A fitted model's guesses for real and hypothetical materials:

compound  symmetry  system  functional  remark  result
amorphous Ga63Hf37 oxide  -  -  ML-r2SCAN+rVV10  a learned potential made the glass  Young's modulus E 125 GPa
a-(SiO2)0.516(MgO)0.385(Al2O3)0.099  -  -  ML-DFT-r2SCAN  a learned potential made the glass  total dielectric constant (electronic + ionic) 6.68
Mg3CdPb4O12  P21212  (102) surface  ML-DFT-r2SCAN  -  E_surf 1.08 J m⁻²
amorphous Zr48La27Si14Ti11 oxide  -  -  ML-r2SCAN+rVV10  a learned potential made the glass  Young's modulus E 106 GPa
rhombohedral CaMg7Ge8O24  R-3c  neutral oxygen vacancy defect, O-rich growth conditions  ML-DFT-r2SCAN  -  energy of formation 4.58 eV
tetragonal NaGeBO4  I-4  -  ML-DFT-HSE06  -  predicted bandgap 6.54 eV
orthorhombic MgHfCoFe  Pmm2  -  ML-DFT-r2SCAN  -  predicted bandgap 0.00 eV
amorphous Ge18Si24Se58  -  -  ML-r2SCAN+D3  a learned potential made the glass  formation energy per atom -0.27 eV/atom
Si3N4  Fd-3m  Al on Si's site  ML-r2SCAN with HSE06 band edges  further charges may be stable  trap level Et − Ev (0/-1) 0.51 eV
amorphous Si55Y11Se34  -  -  ML-r2SCAN with HSE06's shift  a learned potential made the glass; this method failed a lab check  predicted optical band gap (Tauc) 1.69 eV
stack with a mixed oxide of silver (50%) and vanadium (50%) between amorphous SiO2 and amorphous HfO2  -  -  ML-DFT-r2SCAN  a learned potential made the glass; this method failed a lab check; the HfO2 is largely crystalline  Vth shift -0.616 V
Ta3Si/a-ZrO2 interface  -  -  ML-DFT-r2SCAN  a learned potential made the glass; this method failed a lab check  gate electrode EWF 3.98 eV
triclinic Y7HfSi8O28  P1  -  ML-DFT-r2SCAN  -  mh 20.1 m0
orthorhombic Cs3K2Zn3SnP11  C222  -  ML-r2SCAN+rVV10  -  incompressibility 28.1 GPa
film of orthorhombic BaTiO3(010) on trigonal Te(10-10)  -  -  ML-r2SCAN+rVV10  this method failed a lab check  work of separation (WoS) 0.36 J m⁻²
tetragonal ZrTi2Nb3Mo2  P4/mmm  -  ML-DFT-r2SCAN  -  plasma frequency 5.11 eV
a-Ta0.47Si0.44Y0.09O1.999N0.128  -  -  ML-DFT-r2SCAN  a learned potential made the glass  formation energy per atom -2.88 eV/atom
SrSiN2  P3m1  temperature: 300  ML-DFT-r2SCAN  -  mean κ_lat at 300 K with no phonon–isotope scattering (r2SCAN phonon BTE) 9.9 W/(m K)
a-Ta40Si11Te49  -  -  ML-r2SCAN+rVV10  a learned potential made the glass  formation energy per atom -0.22 eV/atom
U(HPO3)2  P-3m1  -  ML-r2SCAN+rVV10  -  predicted bandgap 0.99 eV
BaGeF6  R-3  (2-1-16) surface, from the bulk band edges  ML-DFT-r2SCAN  -  ionization potential 9.84 eV
SrTiN2  P4/nmm  at 300 K  ML-DFT-r2SCAN  -  lattice thermal conductivity without isotope scattering 10.8 W/(m K)
monoclinic ScZnGa2NiAg2Rh2  C2  -  ML-DFT-r2SCAN  -  shear modulus 38.1 GPa
triclinic ordered Hf0.75Ti0.25O2  P-1  cobalt dopant on a hafnium site  an ML model of the study of a defect (r2SCAN, against HSE06's band edges)  further charges may be stable  defect formation energy at mid-gap under the most favorable growth conditions 1.59 eV
two-layer FeS slab  -  -  ML-r2SCAN+rVV10  this method failed a lab check  reversible work of separation per unit interface area 0.329 J m⁻²
orthorhombic SrIn2Se2S2  F222  (103) face  ML-DFT-r2SCAN  -  DFT-r2SCAN NH3 adsorption energy -1.19 eV
HgCr5S8  I-4m2  at 300 K  ML-DFT-r2SCAN  -  lattice thermal conductivity without isotope scattering 3.9 W/(m K)
amorphous Hf0.8Si0.2O2 on monolayer WSe2  -  -  ML-r2SCAN with hybrid band edges  a learned potential made the glass; this method failed a lab check  conduction band offset (insulator relative to the semiconductor) 1.56 eV
orthorhombic LaSm2Co  Pnma  -  ML-DFT-r2SCAN  -  ΔEf -0.03 eV/atom
amorphous Si83Mg10Ti7 oxynitride with 29% N  -  -  ML-DFT-r2SCAN  a learned potential made the glass  predicted band gap including tail states 2.21 eV
a-K13Si26Se39S22  -  -  ML-r2SCAN with HSE06's shift  a learned potential made the glass; this method failed a lab check  predicted optical band gap (Tauc) 2.90 eV
WSi2N4 monolayer in contact with Pt(100)  -  -  ML-r2SCAN+rVV10 with HSE06 band edges  this method failed a lab check  φBn 1.91 eV